Q: What does ML-DFT (r2SCAN) give for Ti5PdIn2 (space group I4/mmm)?
A: The width of the hyperbolic region is 0.00 eV.

Q: What does ML-r2SCAN+rVV10 with HSE06 band edges give for a Li2AgSb (110) (F-43m)/Nd2O2Se (01-11) (P-3m1) heterostructure (remark: 4f levels left out)?
A: The conduction-band edge of the film above that of the substrate is 0.0 eV.

Q: What does ML-r2SCAN+rVV10 give for VB2 (10-11) (P6/mmm)/SrPd2 (111) (Fd-3m)?
A: The shortest interfacial contact distance is 2.2 Å.

Q: What does ML-r2SCAN with HSE06 band edges give for TaRu in contact with GaN (10-10) (remark: this method failed a lab check)?
A: The Schottky barrier to the valence band is 2.5 eV.